Machine-learning estimates, not calculations

| compound | functional | remark | W_sep [J/m^2] |
|---|---|---|---|
| ZrH2(101) (I4/mmm) on a ThO2(111) (Fm-3m) substrate | ML-estimated r²SCAN+rVV10 | this method failed a lab check: work of separation | 0.9 |